Properties predicted by machine learning for possibly hypothetical materials (not calculations):

triclinic Zn2PbZrO6 (P-1, no. 2), V_O^{0} defect, O-rich by ML-r2SCAN meta-GGA → formation energy E_f 1.98 eV
orthorhombic K3GaP2 (Ibam, no. 72) by ML-r²SCAN and r²SCAN+rVV10 → static εr 11.3
hexagonal TiB2 (titanium diboride) (P6/mmm, no. 191), B vacancy hopping, path: the easiest by ML-r²SCAN on a learned potential's paths → E_mig 1.71 eV
a-Si–Sb–Se (3 at.% Si, 20 at.% Sb and 77 at.% Se) by ML-r²SCAN with HSE06's shift (remark: a learned potential made the glass; this method failed a lab check) → estimated Tauc optical gap 1.27 eV